# Machine-learning estimates for real and hypothetical materials

Task: estimate the ML-r2SCAN+rVV10 with HSE06 band edges result for hexagonal boron nitride (0001) deposited on rubidium hexachlorotellurate (111), fit 2.
Answer: valence band offset (BN relative to Rb2TeCl6) 0.00 eV

Q: What does ML-r2SCAN+rVV10 with HSE06 band edges give for I-42m Zr3GeO8(001) on R3m MoS2(0001)?
A: The valence band offset (Zr3GeO8 relative to MoS2) is -3.01 eV.

Task: estimate the ML-r2SCAN+rVV10 with HSE06 band edges result for F-43m ZrCoBi(110) on P42/mmc PtS(112).
Answer: valence band offset (ZrCoBi relative to PtS) 0.17 eV

Task: estimate the ML-r2SCAN+rVV10 with HSE06 band edges result for Fm-3m SrF2(110) on P3121 GeO2(10-10).
Answer: valence band offset (SrF2 relative to GeO2) -0.97 eV

Q: What does ML-r2SCAN+rVV10 with HSE06 band edges give for P-3m1 Mg3Sb2(0001) on Fm-3m MgO(100)?
A: The valence band offset (Mg3Sb2 relative to MgO) is 3.90 eV.

Task: estimate the ML-r2SCAN+rVV10 with HSE06 band edges result for F-43m InAs(110) on I-4 BAsO4(100).
Answer: valence band offset (InAs relative to BAsO4) 5.53 eV

Task: estimate the ML-r2SCAN+rVV10 with HSE06 band edges result for cesium hexachlorostannate (110) deposited on rhombohedral alumina(0001).
Answer: valence band offset (Cs2SnCl6 relative to Al2O3) -0.92 eV

Q: What does ML-r2SCAN+rVV10 with HSE06 band edges give for thulium oxyiodide (001) deposited on Bi2Te2S(0001) (remark: 4f levels left out)?
A: The valence band offset (TmOI relative to Bi2Te2S) is -1.31 eV.

Task: estimate the ML-r2SCAN+rVV10 with HSE06 band edges result for RbSmO2(10-14) deposited on tantalum oxynitride (100) (remark: 4f levels left out).
Answer: valence band offset (RbSmO2 relative to TaON) 0.74 eV

Q: What does ML-r2SCAN+rVV10 with HSE06 band edges give for P-4m2 InGaSb2(100) [zincblende (110)] on P21/c LaTaO4(100)?
A: The valence band offset (InGaSb2 relative to LaTaO4) is 3.81 eV.

Q: What does ML-r2SCAN+rVV10 with HSE06 band edges give for dicalcium stannide (100) deposited on tetragonal zirconia(101), fit 2?
A: The valence band offset (Ca2Sn relative to ZrO2) is 5.10 eV.

Task: estimate the ML-r2SCAN+rVV10 with HSE06 band edges result for barium hexafluorosilicate (11-20) deposited on PrSF(001) (remark: 4f levels left out).
Answer: valence band offset (BaSiF6 relative to PrSF) -4.06 eV

Q: What does ML-r2SCAN+rVV10 with HSE06 band edges give for magnesium selenide (100) deposited on boron subarsenide (01-12)?
A: The valence band offset (MgSe relative to B6As) is -0.49 eV.

Task: estimate the ML-r2SCAN+rVV10 with HSE06 band edges result for Pnma ScAlO3(100) on Fddd Sc2Se3(111).
Answer: valence band offset (ScAlO3 relative to Sc2Se3) -2.77 eV

Q: What does ML-r2SCAN+rVV10 with HSE06 band edges give for lead zirconate (100) deposited on lanthanum copper oxysulfide (102)?
A: The valence band offset (PbZrO3 relative to LaCuOS) is -0.93 eV.

Task: estimate the ML-r2SCAN+rVV10 with HSE06 band edges result for zinc carbonate (10-14) deposited on lithium niobite (0001), fit 2.
Answer: valence band offset (ZnCO3 relative to LiNbO2) -4.98 eV

Task: estimate the ML-r2SCAN+rVV10 with HSE06 band edges result for R-3m KNdS2(10-14) on F-43m CdTe(110) (remark: 4f levels left out).
Answer: valence band offset (KNdS2 relative to CdTe) -1.00 eV

Q: What does ML-r2SCAN+rVV10 with HSE06 band edges give for Ibam Ba2ZnAs2(110) on Fm-3m ZrO2(111)?
A: The valence band offset (Ba2ZnAs2 relative to ZrO2) is 4.53 eV.

Q: What does ML-r2SCAN+rVV10 with HSE06 band edges give for Pnnm OsAs2(010) on F-43m BN(110)?
A: The valence band offset (OsAs2 relative to BN) is 1.55 eV.

Task: estimate the ML-r2SCAN+rVV10 with HSE06 band edges result for rhombohedral gallium oxide (10-11) deposited on zinc selenide (110).
Answer: valence band offset (Ga2O3 relative to ZnSe) -2.77 eV

Task: estimate the ML-r2SCAN+rVV10 with HSE06 band edges result for RbHoO2(10-14) deposited on La3TaO7(110) (remark: 4f levels left out).
Answer: valence band offset (RbHoO2 relative to La3TaO7) -0.07 eV

Task: estimate the ML-r2SCAN+rVV10 with HSE06 band edges result for thorium dioxide (110) deposited on InGaN2(100) [wurtzite (11-20)].
Answer: valence band offset (ThO2 relative to InGaN2) -2.03 eV

Q: What does ML-r2SCAN+rVV10 with HSE06 band edges give for Sr3SiO(010) deposited on barium orthovanadate (0001)?
A: The valence band offset (Sr3SiO relative to Ba3V2O8) is 4.87 eV.

Task: estimate the ML-r2SCAN+rVV10 with HSE06 band edges result for rhombohedral germanium telluride (11-20) deposited on gallium selenide (0001) (P63/mmc).
Answer: valence band offset (GeTe relative to GaSe) 0.77 eV

Task: estimate the ML-r2SCAN+rVV10 with HSE06 band edges result for barium nickelate (10-10) deposited on lanthanum oxybromide (001).
Answer: valence band offset (BaNiO3 relative to LaOBr) 2.23 eV

Task: estimate the ML-r2SCAN+rVV10 with HSE06 band edges result for indium oxide (110) deposited on germanium(110).
Answer: valence band offset (In2O3 relative to Ge) -3.09 eV

Q: What does ML-r2SCAN+rVV10 with HSE06 band edges give for aluminum fluoride (10-14) deposited on nickel ferrite (010) [spinel (110)], fit 2?
A: The valence band offset (AlF3 relative to NiFe2O4) is -4.21 eV.

Q: What does ML-r2SCAN+rVV10 with HSE06 band edges give for P-3m1 Rb2PtC2(10-10) on I-42d CuGaSe2(103)?
A: The valence band offset (Rb2PtC2 relative to CuGaSe2) is 0.92 eV.

Task: estimate the ML-r2SCAN+rVV10 with HSE06 band edges result for rubidium oxide (100) deposited on dicalcium silicide (100), fit 3.
Answer: valence band offset (Rb2O relative to Ca2Si) -2.25 eV

Task: estimate the ML-r2SCAN+rVV10 with HSE06 band edges result for SmSI(0001) deposited on lead polonide (100) (remark: 4f levels left out).
Answer: valence band offset (SmSI relative to PbPo) -2.40 eV

Q: What does ML-r2SCAN+rVV10 with HSE06 band edges give for ruthenium disulfide (100) deposited on magnesium silicon arsenide (101)?
A: The valence band offset (RuS2 relative to MgSiAs2) is -0.74 eV.

Task: estimate the ML-r2SCAN+rVV10 with HSE06 band edges result for In4Sn3O12(001) deposited on tin dioxide (101).
Answer: valence band offset (In4Sn3O12 relative to SnO2) -0.11 eV